{"compound": "Ir(111)/ML arsenene contact", "method": "ML-r²SCAN+rVV10 with HSE06 band edges", "remark": "this method failed a lab check", "electron barrier [eV]": 0.9}
{"compound": "Au(100)/ML arsenene contact", "method": "ML-r²SCAN+rVV10 with HSE06 band edges", "remark": "this method failed a lab check", "electron barrier [eV]": 0.7}
{"compound": "ZrTe₂/ML MoSe₂ contact", "method": "ML-r²SCAN+rVV10 with HSE06 band edges", "remark": "this method failed a lab check", "electron barrier [eV]": 1.2}
{"compound": "V(110)/ML PdSe₂ contact", "method": "ML-r²SCAN+rVV10 with HSE06 band edges", "remark": "this method failed a lab check", "electron barrier [eV]": 1.1}
{"compound": "MoSi₂(110)/ML GaS contact", "method": "ML-r²SCAN+rVV10 with HSE06 band edges", "remark": "this method failed a lab check", "electron barrier [eV]": 0.5}
{"compound": "ZrTe₂/ML SnSe contact", "method": "ML-r²SCAN+rVV10 with HSE06 band edges", "remark": "this method failed a lab check", "electron barrier [eV]": 1.5}
{"compound": "monolayer h-BN on Pd(110)", "method": "ML-r²SCAN+rVV10 with HSE06 band edges", "remark": "this method failed a lab check", "electron barrier [eV]": 2.7}
{"compound": "Hf(0001)/ML BiOBr contact", "method": "ML-r²SCAN+rVV10 with HSE06 band edges", "remark": "this method failed a lab check", "electron barrier [eV]": -0.7}
{"compound": "Ca₂N/ML TiS₃ contact", "method": "ML-r²SCAN+rVV10 with HSE06 band edges", "remark": "this method failed a lab check", "electron barrier [eV]": 0.1}
{"compound": "Ir(100)/ML α-In₂Se₃ (octahedral In down) contact", "method": "ML-r²SCAN+rVV10 with HSE06 band edges", "remark": "this method failed a lab check", "electron barrier [eV]": 0.0}
{"compound": "AuAl₂(111)/ML GeS contact", "method": "ML-r²SCAN+rVV10 with HSE06 band edges", "remark": "this method failed a lab check", "electron barrier [eV]": 1.0}
{"compound": "monolayer PdSe2 on In(101)", "method": "ML-r²SCAN+rVV10 with HSE06 band edges", "remark": "this method failed a lab check", "electron barrier [eV]": 0.6}
{"compound": "NbS₂/ML BiOI contact", "method": "ML-r²SCAN+rVV10 with HSE06 band edges", "remark": "this method failed a lab check", "electron barrier [eV]": 1.3}
{"compound": "Ta₂Se/ML MoSe₂ contact", "method": "ML-r²SCAN+rVV10 with HSE06 band edges", "remark": "this method failed a lab check", "electron barrier [eV]": 0.3}
{"compound": "Pb(111)/ML BiOCl contact", "method": "ML-r²SCAN+rVV10 with HSE06 band edges", "remark": "this method failed a lab check", "electron barrier [eV]": -0.3}
{"compound": "Ag(100)/ML WSSe (S side down) contact", "method": "ML-r²SCAN+rVV10 with HSE06 band edges", "remark": "this method failed a lab check", "electron barrier [eV]": 0.4}